Machine-learning estimates, not calculations

{"compound": "AlN", "system": "Te_N–C_N pair", "method": "ML-HSE06", "remark": "shallow levels aren't counted", "transition level ε(+4/+3) measured from the VBM [eV]": 0.11}
{"compound": "α-quartz SiO2", "space_group": "P3221", "system": "Cd on Si's site next to interstitial F", "method": "surrogate HSE06", "remark": "shallow levels aren't counted", "transition level ε(-2/-3) measured from the VBM [eV]": 4.21}
{"compound": "zinc-blende SiGe", "space_group": "F-43m", "system": "Na_i–O_Si pair, an ordered alloy", "method": "surrogate HSE06", "remark": "shallow levels aren't counted", "transition level ε(+1/0) measured from the VBM [eV]": 0.6}
{"compound": "HfZrO4", "space_group": "Pc", "system": "O_i–N_O pair, an ordered alloy", "method": "ML-estimated HSE06", "remark": "shallow levels aren't counted", "transition level ε(+2/+1) measured from the VBM [eV]": 1.97}
{"compound": "InP", "system": "V_P–N_P pair", "method": "ML-predicted HSE06", "association energy (positive means attraction) for p-type limit, E_F = E_v [eV]": 0.13}
{"compound": "HfO2", "space_group": "Pca21", "system": "Cu_i–C_O pair", "method": "ML-HSE06", "association energy (positive means attraction) for neutral defects [eV]": 3.5}
{"compound": "2H-WSe2", "space_group": "P63/mmc", "system": "Mo on W's site next to interstitial vanadium (V, which isn't a vacancy)", "method": "estimated HSE06", "remark": "shallow levels aren't counted", "transition level ε(+2/+1) measured from the VBM [eV]": 0.84}
{"compound": "GaN", "system": "Ga_i–Fe_Ga pair", "method": "surrogate HSE06", "remark": "shallow levels aren't counted", "transition level ε(+3/+2) measured from the VBM [eV]": 0.6}